ML-r2SCAN meta-GGA gives BaZn₃Br₂F₆ [No. 12] an electron effective mass of 0.42 electron masses.